This document contains no calculations or measurements, only machine-learned estimates of what each named method would give. Some random noise has been added.

For a system consisting of the Pt (001)/Hf-terminated SrHfO3 (010) interface after the addition of 10.5 atoms of H per square nanometre (remark: this method failed a lab check: a work of adhesion's change between two substrates), the ML-estimated r2SCAN+rVV10 relaxed adhesion energy (work per area to split the interface, minimized over which surface keeps the impurity) is 1.1 J/m².
Within the ML-estimated DFT-r2SCAN approximation, the film-substrate work of separation (including relaxation, with the impurity remaining on the surface where it is more stable) for Cd (0001) in contact with Mo-terminated SrMoO3 (001) across an interface containing 7.4e14 atoms/cm² of S (remark: not checked against measurements) takes the value 0.93 J/m².
The ML-estimated DFT-r2SCAN data give the work of separation after relaxation for Ag (001) bonded to Si-terminated V3Si (111) with O at a coverage of 0.21 ML in between (remark: not checked against measurements) as about 1.1 J/m².
Modelling the Pt (001)/RuO2 (110) interface after the addition of Cl at a coverage of 0.15 ML (remark: not checked against measurements) with ML-estimated DFT-r2SCAN, one finds that the relaxed separation work is 0.8 J/m².
Property: work of separation; system: Cu (111) in contact with Ta-terminated tungsten carbide-structured TaN (0001) across an interface containing Zr at an areal density of 11.5 nm^-2 (remark: not checked against measurements); ML-estimated DFT-r2SCAN value: about 3.0 J/m².
